Q: What does ML-r²SCAN give for CaMgGa4In2 (space group R-3m)?
A: The energy width ΔE of the hyperbolic window is 0.00 eV.

Q: What does ML-r2SCAN+rVV10 give for monoclinic NbY5S6 (space group C2/m, monoclinic)?
A: The energy width ΔE of the hyperbolic window is 0.00 eV.

Task: estimate the ML-r²SCAN result for Ag2Au2Al (space group Cmc21).
Answer: energy width ΔE of the hyperbolic window 0.00 eV

Task: estimate the ML-r²SCAN result for Al6Fe10Cu15Pd21 (space group Pca21).
Answer: energy width ΔE of the hyperbolic window 0.00 eV

Task: estimate the ML-r²SCAN result for LaRhCd3 (space group Pnma).
Answer: energy width ΔE of the hyperbolic window 0.00 eV

Q: What does ML-r²SCAN give for hexagonal Al6RhIn2 (space group P-62m, hexagonal)?
A: The energy width ΔE of the hyperbolic window is 0.00 eV.

Q: What does ML-r2SCAN+rVV10 give for tetragonal Li2H9PtRh3 (space group P4/nmm, tetragonal)?
A: The energy width ΔE of the hyperbolic window is 0.03 eV.

Q: What does ML-r²SCAN give for orthorhombic Ta2RuAu (space group Pmm2, orthorhombic)?
A: The energy width ΔE of the hyperbolic window is 0.00 eV.

Q: What does ML-r²SCAN give for TaW2C3 (space group P-62m)?
A: The energy width ΔE of the hyperbolic window is 0.00 eV.

Task: estimate the ML-r²SCAN result for Re2CuGe3 (space group P2/m).
Answer: energy width ΔE of the hyperbolic window 0.00 eV

Q: What does ML-r²SCAN give for orthorhombic Pd6ZnAl5 (space group Immm, orthorhombic)?
A: The energy width ΔE of the hyperbolic window is 0.00 eV.

Task: estimate the ML-r²SCAN result for CrC (space group P63/mmc).
Answer: energy width ΔE of the hyperbolic window 0.00 eV

Q: What does ML-r²SCAN give for hexagonal Zr4InC2Te (space group P-6m2, hexagonal)?
A: The energy width ΔE of the hyperbolic window is 0.00 eV.

Q: What does ML-r²SCAN give for orthorhombic Ta3V3Fe9W (space group Imm2, orthorhombic)?
A: The energy width ΔE of the hyperbolic window is 0.00 eV.

Q: What does ML-r²SCAN give for Nb4CSe2 (space group Cmmm)?
A: The energy width ΔE of the hyperbolic window is 0.00 eV.

Q: What does ML-r2SCAN+rVV10 give for YTe (space group P-3m1)?
A: The energy width ΔE of the hyperbolic window is 0.01 eV.